Cu4Gd6O20Sc2W (R-3) | ML-r2SCANh | electronic permittivity: 6.3
K2Ta3Br9 (C2/m) | ML-DFT (r2SCAN) | electronic permittivity: 4.2
Cu3Li3O12Sc2 (R-3) | ML-DFT (r2SCAN) | electronic permittivity: 7.9
CuP2Se6Y (R-3) | ML-DFT (r2SCAN) | electronic permittivity by r2SCAN: 6.8
Ba4O6Si (R-3c) | ML-hybrid DFT (HSE06) | electronic permittivity: 3.7
F8SbSc (P21/m) | ML-hybrid DFT (HSE06) | electronic permittivity: 2.2
Ba4CuO12W2Y (P4/mmm) | ML-hybrid DFT (HSE06) | electronic permittivity: 4.6
PSc (P63mc) | ML-hybrid DFT (HSE06) | electronic permittivity: 9
Cl6Mn2Sn (P-31m) | ML-hybrid DFT (HSE06) | electronic permittivity: 3.7
Cs2UO2(P2O7) (Pmmn) | ML-hybrid DFT (HSE06) | electronic permittivity: 2.6
Ba2OP2Sr2 (C2) | ML-r2SCANh | electronic permittivity: 6.2
O24ScY15 (C2) | ML-DFT (r2SCAN) | electronic permittivity: 3.8
O3S (P63) | ML-HSEsol | electronic permittivity: 2.3
Li2Ge12O25 (P1) | ML-hybrid DFT (HSE06) | electronic permittivity: 3.0
Hg3Mg8ReS12 (P1) | ML-r2SCANh | electronic permittivity: 4.9
CoO3V (Cmcm) | ML-hybrid DFT (HSE06) | electronic permittivity: 4.9